README: all listed values are machine-learned estimates of what the stated method would give and should not be cited as calculations or measurements. Some random noise has been added.

The ML-estimated r2SCAN functional places the dopant segregation energy for interstitial Cl at the boundary between Si(110) and a film of Mo (remark: an idealized interface) at -1.81 eV.
The ML-estimated HSE06 result for the pair binding strength (energy by which the neutral pair lies below its separate neutral constituents) of a pair of adjacent defects in ZnTe comprising a single Cl atom replacing Te and Y substituting for Zn is about 0.5 eV.
Question: For N occupying one Si site at the interface of W on SiGe(001) (remark: an idealized interface), what is the dopant segregation energy (positive if the dopant prefers the semiconductor interior to every interface site) in ML-estimated r2SCAN? Answer: about -2.84 eV.
The ML-estimated HSE06 value of the pair dissociation energy (energy needed to split the neutral pair into isolated neutral defects) for the 1NN complex of Ga at a site normally held by Ge with substitutional Cu on the Ge site in SiGe, ordered as zinc blende (the real alloy is random) is about 0.4 eV.
Next is Ti at an interstitial site paired with an extra vanadium atom between lattice sites at nearest-neighbour distance in germanium, where ML-estimated HSE06 puts the neutral-pair binding energy at 2.0 eV.
With ML-estimated r2SCAN, the minimum segregation energy (interface minus semiconductor interior, at the most favourable site) for interstitial Hf at an interface site in the LaZn4/Si(001) stack (remark: an idealized interface) is -1.75 eV.
The ML-estimated r2SCAN data give the bulk-to-interface segregation energy for one Sc atom in an interstitial position at the interface that Ge(001) forms with amorphous TiZrO4 (remark: an idealized interface; a learned potential made the glass) as -4.8 eV.
Density functional theory with ML-estimated HSE06 puts the binding energy (energy released when two neutral defects form a neutral pair) for the W adatom and an extra Au atom on the monolayer on neighbouring sites in monolayer MoS2 at about 0.9 eV.
For the relaxed separation work for the Cu(111)/B-ended HfB2(0001) (aluminium diboride structure) interface after the addition of 7.8 H atoms per square nanometre (remark: not checked against measurements), the ML-estimated r2SCAN value is about 1.66 J/m2.
For a single P atom replacing Si at the plane of contact between NbIr and Si(110) (remark: an idealized interface), the interfacial dopant segregation energy expected from ML-estimated r2SCAN is -1.3 eV.
For the pairing energy (isolated neutral defects minus neutral pair, positive if bound) of one Al atom in place of a host Ti atom immediately neighbouring the Cr_i defect in TiO2 (P42/mnm), ML-estimated HSE06 yields 3.41 eV.
